Properties predicted by machine learning for real and hypothetical materials.

[ML-r2SCAN] LaAl2B2 (I4/mmm): plasma frequency = 4.72 eV
[ML-HSE06] Sr4Mn2V2WO14 (P2_1/c, No. 14): estimated Eg = 2.65 eV